Output of a DFT surrogate for known or invented materials.

Within ML-r2SCAN shifted to the HSE06 gap, La₅As₂O₁₀F (space group #12) is found to have a direct absorption edge (α = 1 μm⁻¹) of 4.65 eV.